Surrogate-model predictions

* orthorhombic V<sub>6</sub>Si<sub>5</sub> (010)/orthorhombic Nb<sub>5</sub>B<sub>6</sub> (010) junction: ML-estimated r²SCAN+rVV10 ideal work of separation 4.2 J/m2